ML-r2SCAN+rVV10 predicts that C17H14CoN2O4 in P-1 has a formation enthalpy of -0.2 eV atom⁻¹.
ML-r2SCAN predicts that the La<sub>2</sub>BeO<sub>4</sub> (011) surface in #14 has an ionization energy of 5.1 eV.